Estimated by a model fitted to DFT

Compound; Symmetry; System; Functional; Migration barrier [eV]
corundum alumina; R-3c, no. 167; Ba hopping between interstitial positions, 2+ charge state; surrogate r2SCAN; 3.35
diamond-cubic carbon; Fd-3m, no. 227; Te hopping between interstitial positions, 2+ charge state; surrogate HSE06; 6.04
GaAs; F-43m; Te migration by the vacancy mechanism, zinc-blende, on As's site, paired with a vacancy of As, charge 0; surrogate r2SCAN; 2.97
anatase titanium dioxide; I4_1/amd, no. 141; Ta hopping between interstitial positions, 2+ charge state; ML-r2SCAN; 1.62
β-gallium oxide; C2/m, no. 12; He hopping between interstitial positions, neutral charge state; ML-estimated r2SCAN; 0.38
3C-silicon carbide; F-43m, no. 216; W hopping between interstitial positions, 4+ charge state; surrogate r2SCAN; 2.73
Y2O3; Ia-3; As migration by the interstitial mechanism, bixbyite, charge +1; estimated r2SCAN; 1.06
YOF; R-3m; C migration by the interstitial mechanism, rhombohedral, charge 0; ML-HSE06; 1.56